ML-r2SCAN gives CeMnP₂ [Cmcm] a Drude plasma frequency of 1.6 eV. ML-r2SCAN gives Ca₃Y₃Sn₂Pd [C2/m] a Drude plasma frequency of 1.6 eV. ML-r2SCAN predicts that MgIrSbO₆ [P-31c] has a Drude plasma frequency of 1.0 eV. ML-r2SCAN predicts that FeCo₃P₄ [Pm] has a Drude plasma frequency of 2.8 eV. ML-r2SCAN predicts that Ti₅NbInGaPt₄ [Amm2] has a Drude plasma frequency of 2.3 eV. ML-r2SCAN predicts that HfFeSb [P4/nmm] has a Drude plasma frequency of 2.7 eV. ML-r2SCAN gives Be₂Ag₂Bi [P4/mbm] a Drude plasma frequency of 6.1 eV. ML-r2SCAN gives Y3Hf2Ge3 [P63/mcm] a Drude plasma frequency of 2.1 eV.